Surrogate-model predictions

* 2H-molybdenum disulfide (P6_3/mmc, hexagonal), pair made of Be substituting for Mo and Cl substituting for S: ML-HSE (remark: shallow levels aren't counted) (-/2-) charge transition level above the VBM 0.87 eV
* o-hafnium oxide (Pca2_1, orthorhombic), pair made of Lu substituting for Hf and Si substituting for Hf: surrogate HSE (remark: shallow levels aren't counted) (-/2-) charge transition level above the VBM 5.19 eV
* silicon-I, pair made of a N interstitial defect and a native Si interstitial: surrogate HSE binding energy E_b (positive if bound) for Fermi energy at the valence band edge 2.3 eV
* wurtzite zinc oxide, diffusion of O-site N via O vacancies, q=-1: ML-predicted r²SCAN migration barrier 2.64 eV
* wurtzite GaN (P63mc), Cl on N's site next to Ta on Ga's site: ML-predicted HSE binding energy E_b (positive if bound) for Cl_{N}^0 + Ta_{Ga}^0 -> (Cl_{N}-Ta_{Ga})^0 0.67 eV
* α-quartz silica (P3_221, trigonal), pair made of Al substituting for Si and N substituting for O: ML-HSE (remark: shallow levels aren't counted) (+/0) charge transition level below the CBM 6.08 eV
* sapphire (alumina), pair made of Ge substituting for Al and W substituting for Al: ML-estimated HSE (remark: shallow levels aren't counted) (0/-) charge transition level above the VBM 5.69 eV
* m-zirconia, pair made of Sc substituting for Zr and a native O interstitial: ML-predicted HSE (remark: shallow levels aren't counted) (+/0) charge transition level above the VBM 1.28 eV